Machine-learning estimates, not calculations

crystal & functional & remark & work of separation [J/m²] \\
\hline
TiO$_{2}$(110) [P4$_{2}$/mnm]/RuAs$_{2}$(101) & ML-predicted r2SCAN+rVV10 & - & 1 \\
CaSe(100)/PrOBr(001) & ML-predicted r2SCAN+rVV10 & - & 0.5 \\
Co$_{2}$MnGe(110)/ilmenite-type CaSnO$_{3}$(10$\bar{1}$4) & ML-predicted r2SCAN+rVV10 & this method failed a lab check: work of separation & 1.9 \\
SnO$_{2}$(100)/BaSrTi$_{2}$O$_{6}$(100) [perovskite (110)] & ML-predicted r2SCAN+rVV10 & - & 2 \\
In(001)/Ta$_{2}$AlC(0001) & ML-predicted r2SCAN+rVV10 & - & 3.1 \\
MgSc$_{2}$S$_{4}$(100)/KI(100) & ML-predicted r2SCAN+rVV10 & - & 0.3 \\
I4/mmm La2BiO2(101) on I-42d CuGaS2(110) & ML-predicted r2SCAN+rVV10 & this method failed a lab check: work of separation & 0.8 \\
TiRe(111)/MoSe$_{2}$(0001) & ML-predicted r2SCAN+rVV10 & this method failed a lab check: work of separation & 1.6 \\
Ni$_{5}$Ge$_{3}$(100)/NaCl(110) & ML-predicted r2SCAN+rVV10 & this method failed a lab check: work of separation & 0.7 \\
Fm-3m AcH2(110) on I4/m Ba2CaWO6(112) & ML-predicted r2SCAN+rVV10 & this method failed a lab check: work of separation & 1.2 \\
V$_{3}$Sn(100)/CuBSe$_{2}$(110) & ML-predicted r2SCAN+rVV10 & this method failed a lab check: work of separation & 1.6 \\
Fe$_{3}$Al(100)/Fe(100) & ML-predicted r2SCAN+rVV10 & - & 6.5 \\
R-3m MoB2(10-14) on Pnma SrCO3(001) & ML-predicted r2SCAN+rVV10 & this method failed a lab check: work of separation & 0.9 \\
CoPt(100)/cubic LaAlO$_{3}$(110) & ML-predicted r2SCAN+rVV10 & this method failed a lab check: work of separation & 1.9 \\
Ru(0001)/Tl$_{2}$O(0001) & ML-predicted r2SCAN+rVV10 & this method failed a lab check: work of separation & 1.6 \\
Im-3m Ta(100) on Pm-3m YMg(100) & ML-predicted r2SCAN+rVV10 & - & 2.6 \\